Surrogate-model predictions

compound	space group	system	functional	remark	result
zinc-blende SiGe	F-43m	C on Si's site next to interstitial vanadium (V, which isn't a vacancy), an ordered alloy	ML-HSE06 hybrid DFT	-	pair binding energy (C_Si^{0} + vanadium_i^{0} ⇌ (C_Si-vanadium_i)^{0}, energy released on pairing) 0.45 eV
bixbyite Y2O3	-	N on O's site next to Nb on Y's site	surrogate HSE06	shallow levels aren't counted	transition level above valence band (+2/+1) 1.4 eV
rutile GeO2	-	Sb occupying one Ge site immediately neighbouring C at a site normally held by O	ML-predicted HSE06	shallow levels aren't counted	transition level above valence band (+1/0) 1.8 eV
silicon	-	nearest-neighbor pair of interstitial Co and Y substituting for Si	ML-predicted HSE06	shallow levels aren't counted	depth of the +2/+1 level below the CBM 1.1 eV